This document contains no calculations or measurements, only machine-learned estimates of what each named method would give. Some random noise has been added.

Using ML-estimated r2SCAN, we find that the relaxed interfacial work of separation for Zn(0001) bonded to FeB-type HfSi(111) with S impurities at 4.1e14 cm⁻² in between (remark: not checked against measurements) is 0.6 J/m².
The ML-estimated r2SCAN data give the relaxed separation work (lower of the values for leaving the impurity on the film or on the substrate) for the Pt(111)-on-PtCoO2(01-12) (delafossite structure) interface carrying 2.9e14 atoms/cm² of F (remark: not checked against measurements) as 1.24 J/m2.
Entry for IrO2(101) (rutile structure) coated with Cu(111), with C impurities at 4.1e14 cm⁻² at the boundary (remark: this method has passed no lab check, and failed one on pairs that react): ML-estimated r2SCAN+rVV10 relaxed separation work (lower of the values for leaving the impurity on the film or on the substrate) = 1.62 J/m².
The ML-estimated r2SCAN+rVV10 number for the relaxed separation work (lower of the values for leaving the impurity on the film or on the substrate) of Cu(111) deposited over 8.3e14 Cl atoms per square centimetre on Pd2Si(0001) (Fe2P structure) (remark: this method has passed no lab check, and failed one on pairs that react) is 0.99 J/m2.
System: Ta2O5(100) (B-type pentoxide structure) coated with Ru(0001), with an amount of F equivalent to 0.38 ML at the boundary (remark: not checked against measurements); functional: ML-estimated r2SCAN; work of separation (relaxed, with the impurity staying on whichever surface gives the lower energy): 0.9 J/m2.
The relaxed separation work that ML-estimated r2SCAN assigns to the K(110)/LaB6(111) (calcium hexaboride structure) boundary decorated with 9.4 H atoms per square nanometre (remark: not checked against measurements) is about 1.0 J/m².
For the separation energy per unit area (after relaxation, impurity kept on the side that minimizes the energy) for the Au(111)/NbSi2(11-21) (C40 structure) boundary decorated with Ti at 0.56 monolayer coverage (remark: this method has passed no lab check, and failed one on pairs that react), the ML-estimated r2SCAN+rVV10 value is 3.74 J/m².
For Cu(111) on N-ended TaN(10-12) (tungsten carbide structure) with 3.9e14 atoms/cm² of N where the two meet (remark: not checked against measurements), the relaxed separation energy per unit area expected from ML-estimated r2SCAN is 1.2 J/m2.
For a layer of Sn(100) on a substrate of ZrN(001) (rock salt structure) with a sheet density of 7.6e14 N atoms per cm² sandwiched between them (remark: not checked against measurements), the ML-estimated r2SCAN relaxed separation energy per unit area is 1.31 J/m².
The predicted impurity-modified work of separation for TiN(001) on rock salt-type HfC(001) with O at a dose of 7.0e14 cm^-2 trapped beneath the film (remark: not checked against measurements), using ML-estimated r2SCAN, is 0.85 J/m2.
Evaluating the work of separation after relaxation for In(101) bonded to TiSi-ended Mn5Si3-type Ti5Si3(10-11) with a sheet density of 1.4e15 N atoms per cm² in between (remark: this method has passed no lab check, and failed one on pairs that react) with ML-estimated r2SCAN+rVV10 gives 1.0 J/m².
The table lists the ML-estimated r2SCAN relaxed separation work for Co(0001) bonded to quartz-type SiO2(0001) with F at an areal density of 3.2 nm^-2 in between (remark: not checked against measurements) as about 0.1 J/m2.
For the relaxed work of separation (cost per unit area of detaching the film, with the impurity on the more favourable face) of a film of Ru(0001) on TaB(111) (CrB structure) with B at an areal density of 13.1 nm^-2 at the interface (remark: not checked against measurements), ML-estimated r2SCAN yields about 4.1 J/m2.
The predicted work of separation (relaxed separated slabs minus the joined interface, per unit area, with the impurity on its preferred side) for Bi(0001)/MgB-ended MgB2(10-14) (aluminium diboride structure) with C impurities at 1.2e15 cm⁻² between film and substrate (remark: this method has passed no lab check, and failed one on pairs that react), using ML-estimated r2SCAN+rVV10, is 0.4 J/m2.
The predicted work of adhesion (energy per area to part the interface into relaxed surfaces, leaving the impurity where the energy is lower) for the Rh(111)/LiNbO3(11-20) (lithium niobate structure) stack with 12.2 atoms of Cl per square nanometre between the layers (remark: not checked against measurements), using ML-estimated r2SCAN, is 0.2 J/m².
For a system consisting of an interface holding an amount of N equivalent to 1.30 ML between In(101) and MoB2(10-14) (rhombohedral MoB2 structure) (remark: this method has passed no lab check, and failed one on pairs that react), the ML-estimated r2SCAN+rVV10 film-substrate work of separation (including relaxation, with the impurity remaining on the surface where it is more stable) is 1.5 J/m2.
